AgNZr<sub>2</sub> [Cmcm] / ML-r2SCAN meta-GGA / imaginary part of the interband dielectric function at 1.25 eV 31
Au<sub>2</sub>Ge<sub>12</sub>Sc<sub>9</sub>Zn [C2] / ML-r2SCAN meta-GGA / imaginary part of the interband dielectric function at 1.25 eV 31
Ge<sub>2</sub>Li<sub>2</sub>Sc [I4/mmm] / ML-r2SCAN meta-GGA / imaginary part of the interband dielectric function at 1.25 eV 20
Cu<sub>4</sub>RuSc<sub>5</sub> [P4/mmm] / ML-r2SCAN meta-GGA / imaginary part of the interband dielectric function at 1.25 eV 10
CaY2Ag2Al7 [R-3m] / ML-r2SCAN meta-GGA / imaginary part of the interband dielectric function at 1.25 eV 26
MgRh<sub>3</sub>Sc<sub>2</sub> [P-3m1] / ML-r2SCAN meta-GGA / imaginary part of the interband dielectric function at 1.25 eV 30
La<sub>8</sub>ZnZr<sub>2</sub> [C2/m] / ML-r2SCAN meta-GGA / imaginary part of the interband dielectric function at 1.25 eV 46
Ag<sub>5</sub>Ca<sub>2</sub>Te<sub>5</sub> [Pmmm] / ML-r2SCAN meta-GGA / imaginary part of the interband dielectric function at 1.25 eV 3.2
PtSi<sub>2</sub>YZn [I-4m2] / ML-r2SCAN meta-GGA / imaginary part of the interband dielectric function at 1.25 eV 26
Pd<sub>2</sub>Sc<sub>3</sub>Si<sub>4</sub> [C2/m] / ML-r2SCAN meta-GGA / imaginary part of the interband dielectric function at 1.25 eV 24
NiSiP [C2/m] / ML-r2SCAN meta-GGA / imaginary part of the interband dielectric function at 1.25 eV 16
Ag<sub>10</sub>Au<sub>5</sub>In<sub>2</sub>Te [Cmcm] / ML-r2SCAN meta-GGA / imaginary part of the interband dielectric function at 1.25 eV 31
Ag<sub>4</sub>Sc<sub>2</sub>Si<sub>4</sub>Y [Immm] / ML-r2SCAN meta-GGA / imaginary part of the interband dielectric function at 1.25 eV 19
Ti5VGe12 [P4mm] / ML-r2SCAN meta-GGA / imaginary part of the interband dielectric function at 1.25 eV 30
Ir4Rh2S3 [P-43m] / ML-r2SCAN meta-GGA / imaginary part of the interband dielectric function at 1.25 eV 35
AgSb<sub>2</sub>Sc<sub>2</sub>Y [Cmcm] / ML-r2SCAN meta-GGA / imaginary part of the interband dielectric function at 1.25 eV 14